Machine-learning estimates for real and hypothetical materials:

| Formula | Theory | Remark | Unrelaxed W_sep [J m-2] |
|---|---|---|---|
| crystalline TiZr/a-HfO₂ stack | ML-r²SCAN | a learned potential made the glass | 4.22 |
| largely disordered Zr₃Ca/a-HfO₂ stack, with 4.5 O/nm² at the interface | ML-r²SCAN | a learned potential made the glass | 3.67 |
| crystalline Ir₃Ni/a-HfO₂ stack, with 4.5 O/nm² at the interface | ML-r²SCAN | a learned potential made the glass | 1.76 |
| Be₃Pt/a-HfSiO₄ stack | ML-r²SCAN | a learned potential made the glass | 2.37 |
| Y₃Ni/a-ZrO₂ stack | ML-r²SCAN | a learned potential made the glass | 4.44 |
| V₃Ta/a-Al₂O₃ stack, with 4.5 O/nm² at the interface | ML-r²SCAN | a learned potential made the glass | 2.44 |
| crystalline TiN on amorphous HfSiO4 | ML-r²SCAN | a learned potential made the glass | 1.07 |
| Hf₃Co/a-HfO₂ stack, with 7 O/nm² at the interface | ML-r²SCAN | a learned potential made the glass | 3.53 |
| ReZr/a-ZrO₂ stack | ML-r²SCAN | a learned potential made the glass | 3.93 |
| crystalline Hf₃MoC₄/a-HfO₂ stack, with 2 O/nm² at the interface | ML-r²SCAN | a learned potential made the glass | 3.73 |
| Cu₃Au/a-SiO₂ stack | ML-r²SCAN | a learned potential made the glass | 0.32 |
| crystalline W₃Mo/a-ZrO₂ stack | ML-r²SCAN | a learned potential made the glass | 2.93 |
| Ir3Al on amorphous Al2O3 with 7 O/nm² between them | ML-r²SCAN | a learned potential made the glass | 2.69 |
| crystalline Ni₃Ru/a-ZrO₂ stack, with 2 O/nm² at the interface | ML-r²SCAN | a learned potential made the glass | 2.02 |
| AlTi/a-HfSiO₄ stack | ML-r²SCAN | a learned potential made the glass | 1.56 |
| crystalline Lu₃Pd/a-Al₂O₃ stack, with 4.5 O/nm² at the interface | ML-r²SCAN | a learned potential made the glass | 3.89 |